Estimates from a network trained on simulations for real and hypothetical materials (not calculations)

formula & symmetry & system & functional & remark & result \\
\hline
Mo (110)/Sr-terminated SrHfO3 (010) stack & - & - & ML-r2SCAN+rVV10 with HSE06 band edges & - & Schottky barrier to the conduction band 1.75 eV \\
BaCa2Nb2O8 & R-3 & (01-15) surface, from the bulk band edges & ML-r2SCAN & - & valence band maximum below the vacuum level 7.20 eV \\
Ca6Pb2SnTe3 & C2/m & - & ML-HSE06 & - & estimated VBM–CBM gap 0.49 eV \\
Li3HfO4 & C2/m & - & ML-r2SCAN & - & G 52 GPa \\
V9ZnFe24Ir6Ru4 & Pm & - & ML-r2SCAN & - & Drude plasma frequency 2.54 eV \\
ScZr4N4 & I4/m & (001) surface & ML-RPBE & - & DFT (RPBE) adsorption energy for O* -2.58 eV \\
Sc2ZnSb & Amm2 & (010) surface & an ML model of the study of adsorption in HSE06+D4 (starting from r2SCAN's structures) & - & adsorption energy E_ads of CO calculated using HSE06 with the D4 dispersion correction -2.15 eV \\
amorphous Si88Sc7Y5 oxynitride with 18% N & - & - & an ML model of a learned potential & - & density 2.61 g/cc \\
Ag7NbSe6 & P1 & - & ML-r2SCAN & - & hole mass 1.20 m_0 \\
Sr2Ag2Sn & C2/c & (130) surface & ML-r2SCAN & - & vacuum work function 3.12 eV \\
Rb2NaMg2Cu3F13 & P-6m2 & - & ML-r2SCAN+U & - & conduction-band effective mass 15.8 m_0 \\
Ba3Pd4As4 & C2/m & - & ML-r2SCAN & - & Drude plasma frequency 2.94 eV \\
CuAlP2S6 & P1 & - & ML-PBEsol & - & G 22.5 GPa \\
GeSb2Se6 & C2/c & - & ML-r2SCAN+rVV10 & - & formation energy from the elements -0.20 eV/atom \\
a-(MgO)0.478(SiO2)0.435(Al2O3)0.087 & - & - & ML-HSE06 & a learned potential made the glass & estimated electronic gap counting tail states 5.32 eV \\
SnTeO4F2 & P2/c & (010) surface & ML-r2SCAN+rVV10 & - & valence band maximum below the vacuum level 9.25 eV \\
LiCuAgHBr4 & P-1 & - & ML-r2SCAN+rVV10 & - & estimated VBM–CBM gap 1.71 eV \\
KMg4Te4I & P2_13 & - & ML-r2SCAN & - & optical dielectric constant calculated with r2SCAN 4.51 \\
Mg (0001)/monolayer Bi2Se3 & - & - & ML-r2SCAN+rVV10 with HSE06 band edges & this method failed a lab check & Schottky barrier to the conduction band -0.87 eV \\
ZnZrN2 & P3m1 & Nb on Zr's site & ML-HSE06 & further charges may be stable & charge-state transition level (+1/0) referenced to the VBM 2.32 eV \\
Ge3PdRu4O16 & Cmc2_1 & - & ML-r2SCAN & - & directionally averaged lattice thermal conductivity κl at 300 K for a monoisotopic composition (Peierls–Boltzmann equation, r2SCAN) 24.1 W m-1 K-1 \\
K2MgO2 & Ibam & (100) surface & ML-r2SCAN+rVV10 & - & γ_surf 0.59 J/m² \\
Ba3MgZn3Ga4Ag8 & C2/m & V_Ag migration, path: the easiest & ML-r2SCAN on a learned potential's paths & - & activation energy for migration 0.62 eV \\
monoclinic Y2GeO5 (20-1) covered by wurtz-stannite Cu2HgSiS4 (010) & - & - & ML-r2SCAN+rVV10 with HSE06 band edges & - & ΔEv (Cu2HgSiS4 relative to Y2GeO5) 2.33 eV \\